Estimates from a network trained on simulations

| crystal | space group | system | method | remark | result |
|---|---|---|---|---|---|
| NaSbO3/YAlO3 on SrTiO3(001) | - | - | an ML model of a dielectric-dependent hybrid with spin–orbit coupling | this method failed a lab check | CBM of YAlO3 relative to NaSbO3 3.95 eV |
| film of Ni(111) on ZnF2(110) | - | - | ML-r2SCAN+rVV10 with HSE06 band edges | - | electron injection barrier 1.69 eV |
| Ba2SrO12 | I-42m | - | ML-HSE06 hybrid DFT | - | estimated band gap E_g 1.72 eV |
| film of Mg(0001) on LaScO3(100) | - | - | ML-r2SCAN+rVV10 with HSE06 band edges | - | electron injection barrier 1.45 eV |
| In2SnPd3Ti4 | P-4m2 | - | ML-HSE06 hybrid DFT | - | estimated band gap E_g 0.00 eV |
| PrBiHf2O7 | Ima2 | at 300 kelvin | ML-r2SCAN meta-GGA | - | isotopically pure lattice thermal conductivity 1.25 W/m-K |
| Ra2CoReO6 | Fm-3m | at 300 kelvin | ML-r2SCAN+U | - | isotopically pure lattice thermal conductivity 4.4 W/m-K |
| Ba2NdBiO6 | C2/m | - | ML-r2SCAN meta-GGA | - | effective mass of holes 2.65 m0 |
| BaSrMg6 | Amm2 | - | ML-r2SCAN meta-GGA | - | heat of formation -0.02 eV atom⁻¹ |
| ZrTi3BN | P4/m | - | ML-optB86b-vdW | - | estimated band gap E_g 0.00 eV |
| La7Zn | Fm-3m | - | ML-r2SCAN meta-GGA | - | estimated band gap E_g 0.00 eV |
| ScNi2 on Si(001) | - | - | ML-r2SCAN with HSE06 band edges | this method failed a lab check | electron injection barrier 0.31 eV |
| Sr8Al2Pd8O25 | Cmc21 | at 300 K | ML-r2SCAN meta-GGA | - | isotopically pure lattice thermal conductivity 3.3 W/m-K |
| BaY4HgSe8 | Pc | - | ML-HSEsol | - | static dielectric constant 19.2 |
| Ge | I4/mmm | dilute Pt solute | ML-r2SCAN meta-GGA | - | solution energy relative to the elemental solute -0.25 eV |
| amorphous Si0.73P0.16Ge0.11O2.08 | - | - | ML-r2SCAN+rVV10 | a learned potential made the glass | gravimetric density 2.44 g/cc |
| CaZn3TeS3 | P3m1 | - | ML-HSE06 hybrid DFT | - | estimated band gap E_g 1.69 eV |
| bilayer MgCNTeCl(H2O) | - | - | ML-r2SCAN+rVV10 | this method failed a lab check | separation work 0.370 J/m² |
| LaCuSeTe | P4/nmm | V_{Te}^0, Te-rich growth conditions | ML-r2SCAN meta-GGA | - | formation enthalpy 2.96 eV |
| CaSi/GaN(0001) interface | - | - | ML-r2SCAN with HSE06 band edges | this method failed a lab check | electron injection barrier 0.43 eV |
| LaPt2/InGaP2(001) interface | - | - | ML-r2SCAN meta-GGA | - | interface energy per unit area -0.05 J/m² |
| CuAu3ZnGa | P2_1/m | - | ML-r2SCAN meta-GGA | - | estimated band gap E_g 0.00 eV |
| film of Cu(001) on Ta2Si(112) | - | - | ML-r2SCAN+rVV10 | this method failed a lab check | work of interfacial separation per unit area 3.68 J/m² |
| Sc17BiO24 | Imm2 | - | ML-r2SCAN+U | - | effective mass of holes 2.72 m0 |